Pb$_4$Sc$_9$Y$_3$N$_8$ (space group Cmme, no. 67)
functional: ML-r2SCAN, from the Fermi surface
⟨ħω_p⟩: 3.11 eV

Pd$_4$BaSi$_2$ (space group I4/mcm, no. 140)
functional: ML-r2SCAN
plasma frequency ω$_p$: 3.92 eV

Si$_2$Ge$_2$Se (space group P$\bar{1}$, no. 2)
functional: ML-r2SCAN+rVV10, from the Fermi surface
⟨ħω_p⟩: 1.07 eV

Ru$_2$Mo$_4$Mn$_3$Ti$_9$ (space group C2/m, no. 12)
functional: ML-r2SCAN
plasma frequency ω$_p$: 3.10 eV

Al$_2$Fe$_2$HfC (space group P4/mmm, no. 123)
functional: ML-r2SCAN
plasma frequency ω$_p$: 2.95 eV

Pd$_2$Mo$_3$Sn$_3$Ti$_5$ (space group P6$_3$/mmc, no. 194)
functional: ML-r2SCAN
plasma frequency ω$_p$: 1.99 eV

Fe$_2$P$_3$S (space group Pm, no. 6)
functional: ML-r2SCAN
plasma frequency ω$_p$: 2.05 eV

IrS (space group Pm$\bar{3}$m, no. 221)
functional: ML-r2SCAN
plasma frequency ω$_p$: 5.85 eV

Cu$_6$Ga$_5$Zn$_{10}$Y$_3$ (space group Cm, no. 8)
functional: ML-r2SCAN
plasma frequency ω$_p$: 4.21 eV

Bi$_2$Ag$_2$Ra (space group P4/nmm, no. 129)
functional: ML-r2SCAN+rVV10
plasma frequency ω$_p$: 4.14 eV

Ga$_2$Mg$_6$Ca (space group C2/m, no. 12)
functional: ML-r2SCAN
plasma frequency ω$_p$: 5.26 eV

CoScHf$_3$B$_5$C (space group P$\bar{3}$1m, no. 162)
functional: ML-r2SCAN+rVV10
plasma frequency ω$_p$: 2.65 eV

MoNb$_4$Se$_{10}$ (space group R3m, no. 160)
functional: ML-r2SCAN+rVV10
plasma frequency ω$_p$: 1.35 eV

Ga$_{24}$Li$_3$FrN$_8$ (space group P1, no. 1)
functional: ML-r2SCAN
r2SCAN plasma frequency: 2.46 eV

Pt$_2$Ir$_3$CuScMg (space group F$\bar{4}$3m, no. 216)
functional: ML-r2SCAN
plasma frequency ω$_p$: 4.74 eV

Ni$_9$Fe$_3$Al$_7$Ce$_7$ (space group Imm2, no. 44)
functional: ML-r2SCAN
plasma frequency ω$_p$: 1.43 eV

PtZr$_3$Ta$_2$ (space group R$\bar{3}$m, no. 166)
functional: ML-r2SCAN
plasma frequency ω$_p$: 3.52 eV

Ga$_3$In$_4$Zn (space group C2/m, no. 12)
functional: ML-r2SCAN
plasma frequency ω$_p$: 7.86 eV

AlLa$_3$Ge (space group C2/m, no. 12)
functional: ML-r2SCAN
plasma frequency ω$_p$: 1.72 eV

Zn$_4$Au$_3$CuY$_2$ (space group P$\bar{4}$m2, no. 115)
functional: ML-r2SCAN
plasma frequency ω$_p$: 5.52 eV

Ca$_5$Ni$_{10}$Ge$_6$Pd$_3$ (space group P3, no. 143)
functional: ML-r2SCAN
plasma frequency ω$_p$: 2.69 eV

GaZn$_2$PdBa (space group Imm2, no. 44)
functional: ML-r2SCAN
plasma frequency ω$_p$: 4.64 eV

CuIrTi$_2$ (space group Cmcm, no. 63)
functional: ML-r2SCAN
plasma frequency ω$_p$: 2.77 eV

PtLaScGe (space group F$\bar{4}$3m, no. 216)
functional: ML-r2SCAN
plasma frequency ω$_p$: 2.61 eV